Estimates for ideal, clean interfaces

surrogate r²SCAN+rVV10 run on film of V(111) on HfSi2(001) finished: ideal work of separation = 4.2 J/m^2
surrogate r²SCAN+rVV10 run on film of TaSb2(10-1) on Pt2Si(101) finished: ideal work of separation = 1.5 J/m^2
surrogate r²SCAN+rVV10 run on film of InSe(0001) [P-6m2] on CuBS2(110) finished: ideal work of separation = 0.3 J/m^2
surrogate r²SCAN+rVV10 run on film of Ti3O(0001) on In(001) finished: ideal work of separation = 2.7 J/m^2